Machine-learned estimates follow: all values approximate what the named method would give, and none is a calculation or measurement. Some random noise has been added.

This section concerns the S interstitial complexed with Cd on the Ge site in zinc-blende SiGe (an ordered alloy), whose pair binding energy for neutral defects (energy cost of separating the pair) in estimated HSE06 is about 0.9 eV.
The work of separation after relaxation for the Au(001)/TaN-ended Ta$_{2}$N(10$\bar{1}$1) (ε-Fe2N structure) interface with a sheet density of 7.8e14 O atoms per cm² (remark: this method has passed no lab check, and failed one on pairs that react), according to estimated r2SCAN+rVV10, is 0.4 J m-2.
System: Nb(110) bonded to LiF(110) (rock salt structure) with 7.5 F atoms per square nanometre in between (remark: not checked against measurements); functional: estimated r2SCAN; interfacial work of separation: 0.8 J m-2.
The entry for Ga(010) in contact with MgF$_{2}$(100) (rutile structure) across an interface containing 8.0e14 atoms/cm² of Cl (remark: this method failed a lab check: a work of adhesion's change between two substrates) records the estimated r2SCAN+rVV10 relaxed work of adhesion as 0.42 J m-2.
Estimated binding energy (positive if they attract) (between neutral defects) for a pair made of chromium at an interstitial site and lithium at an interstitial site (Cr_i–Li_i) in theta-Al2O3 (estimated HSE06): 0.3 eV.
Using estimated r2SCAN+rVV10, we find that the relaxed separation work for Mg(0001)/Ti$_{2}$N(111) (anti-rutile structure) with S at an areal density of 13.2 nm^-2 between film and substrate (remark: this method has passed no lab check, and failed one on pairs that react) is 2.48 J m-2.
For reference, the estimated HSE06 pair binding energy (energy released on pairing) for neutral pair from neutral constituents for the P_O-Na_i associate in wurtzite zinc oxide (P6_3mc) is 1.89 eV.
The estimated r2SCAN functional places the interface segregation energy (referenced to the dopant inside the semiconductor, negative if the best interface site attracts it) for Ru at an interstitial site at the interface of Ge(110) with an overlayer of VNi$_{3}$ (remark: an idealized interface) at -2.47 eV.
Next is the (Cd_Si–Pt_i) defect complex in diamond cubic silicon (Fd-3m), where estimated HSE06 puts the binding energy E_b for neutral pair from neutral constituents (positive if bound) at about 1.6 eV.
In estimated r2SCAN, the dopant segregation energy (positive if the dopant prefers the semiconductor interior to every interface site) associated with Be substituting for Si placed at the Hf$_{0.7}$Al$_{0.3}$O$_{1.59}$N$_{0.18}$-on-SiGe(100) interface (remark: an idealized interface; a learned potential made the glass) is about -0.81 eV.
The table lists the estimated r2SCAN relaxed separation work (lower of the values for leaving the impurity on the film or on the substrate) for Fe(110)/Sc$_{2}$O$_{3}$(110) (bixbyite structure) with a sheet density of 1.0e15 H atoms per cm² between film and substrate (remark: not checked against measurements) as 0.9 J m-2.
The table lists the estimated r2SCAN+rVV10 work of separation (relaxed, with the impurity staying on whichever surface gives the lower energy) for the Rh(001)/PtCoO$_{2}$(01$\bar{1}$2) (delafossite structure) interface after the addition of Mn at 0.92 monolayer coverage (remark: this method has passed no lab check, and failed one on pairs that react) as about 4.12 J m-2.
Result for the complex formed by an interstitial Cu atom and an interstitial Ta atom in diamond cubic elemental silicon, estimated HSE06 level, pairing energy (energy released on pairing) for neutral pair from neutral constituents: about 0.89 eV.
Estimated HSE06 puts the interstitial trapping energy (energy before capture minus energy after, neutral charge states throughout) for the complex formed when a single Ni interstitial joins the dopant-decorated vacancy Zn3V in Si at about 1.59 eV.
Estimated binding energy (drop in energy from two distant neutral defects to one neutral pair) for the C_Te substitutional defect as a nearest neighbour of substitutional H on the Mo site in MoTe$_{2}$ monolayer (estimated HSE06): 1.1 eV.
